Estimated by a model fitted to DFT

Compound, Theory, Work of separation W_sep [J/m^2]
P4/mmm MnIr(112) on top of Pm-3m Fe4N(111), ML-predicted r2SCAN+rVV10, 4.4
P4/nmm LaCuOSe(102) on I4/mmm Sr2TiO4(001), ML-predicted r2SCAN+rVV10, 1
Pm-3n Cr3Si(110) on top of Pm-3m TbZn(111), ML-predicted r2SCAN+rVV10, 3.9
P-3m1 CaCd2Sb2(0001) on top of F-43m AgI(111)A, ML-predicted r2SCAN+rVV10, 0.6